Approximate values from a learned model for materials that may not exist (not first-principles results).

Formula, Space group, System, Functional, Remark, Result
rhombohedral MgTiO3 (magnesium titanium oxide), R-3c, "fluorine substitutional on oxygen (F_O), under the most favorable growth conditions for the defect", ML-r2SCAN with HSE06 band edges, further charges may be stable, formation energy (EF = Eg/2) -1.29 eV
orthorhombic BaB2Se6, Cmce, "selenium vacancy (V_Se), under the most favorable growth conditions for the defect", ML-r2SCAN with HSE06 band edges, further charges may be stable, formation energy (EF = Eg/2) 0.82 eV
tetragonal Mg3SnSe4 (magnesium tin selenide), I-42m, "tin self-interstitial (Sn_i), under the most favorable growth conditions for the defect", ML-r2SCAN+rVV10 with HSE06 band edges, further charges may be stable, formation energy (EF = Eg/2) 1.96 eV
orthorhombic BiHf7Si7BO32, Pmm2, "boron vacancy (V_B), under the most favorable growth conditions for the defect", ML-r2SCAN with HSE06 band edges, further charges may be stable, formation energy (EF = Eg/2) 5.08 eV
monoclinic Li3AgNp2S6 (lithium silver neptunium sulfide), C2/m, promethium substitutional on lithium (Pm_Li), "an ML model of the study of a defect (r2SCAN, against HSE06's band edges, with one trapped carrier's self-interaction removed)", further charges may be stable, "E_form (mid-gap Fermi level, growth conditions favoring the defect) 0.97 eV"
BaSiSe3, Pnma, "Si vacancy, in the growth that favours it most", ML-r2SCAN with HSE06 band edges, further charges may be stable, formation energy (EF = Eg/2) 1.00 eV
monoclinic CaAl2O4 (calcium aluminum oxide), P2_1/m, "lithium substitutional on calcium (Li_Ca), under the most favorable growth conditions for the defect", ML-r2SCAN with HSE06 band edges, further charges may be stable, formation energy (EF = Eg/2) -0.02 eV
cubic Ba2ScTaO6 (barium scandium tantalum oxide), Fm-3m, "potassium substitutional on barium (K_Ba), under the most favorable growth conditions for the defect", ML-r2SCAN with HSE06 band edges, further charges may be stable, formation energy (EF = Eg/2) -0.56 eV
tetragonal Al2GeTe, I-42d, "antisite germanium on the tellurium sublattice (Ge_Te), under the most favorable growth conditions for the defect", ML-r2SCAN with HSE06 band edges, further charges may be stable, formation energy (EF = Eg/2) 0.90 eV
rhombohedral CaSi(BO3)2, R-3, "beryllium substitutional on boron (Be_B), under the most favorable growth conditions for the defect", ML-r2SCAN with HSE06 band edges, further charges may be stable, formation energy (EF = Eg/2) 0.32 eV
triclinic Pr5Si2O8(TeO3)3F, P-1, "fluorine vacancy (V_F), under the most favorable growth conditions for the defect", ML-r2SCAN with HSE06 band edges, further charges may be stable, formation energy (EF = Eg/2) 0.69 eV
monoclinic HgZn2Se3 (mercury zinc selenide), Cc, "silicon substitutional on selenium (Si_Se), under the most favorable growth conditions for the defect", ML-r2SCAN+rVV10 with HSE06 band edges, further charges may be stable, formation energy (EF = Eg/2) 3.11 eV
tetragonal Ag2AlBSe4, I-4, "magnesium substitutional on aluminum (Mg_Al), under the most favorable growth conditions for the defect", ML-r2SCAN with HSE06 band edges, further charges may be stable, formation energy (EF = Eg/2) -0.08 eV
hexagonal BaAl(BO3)F2, P-62c, "aluminum vacancy (V_Al), under the most favorable growth conditions for the defect", ML-r2SCAN with HSE06 band edges, further charges may be stable, formation energy (EF = Eg/2) 1.65 eV
triclinic Cd7Sb6S21, P-1, "silicon substitutional on sulfur (Si_S), under the most favorable growth conditions for the defect", ML-r2SCAN+rVV10 with HSE06 band edges, further charges may be stable, formation energy (EF = Eg/2) 2.96 eV
orthorhombic Na5AlO4 (sodium aluminum oxide), Pbca, "sulfur substitutional on oxygen (S_O), under the most favorable growth conditions for the defect", ML-r2SCAN with HSE06 band edges, further charges may be stable, formation energy (EF = Eg/2) 1.02 eV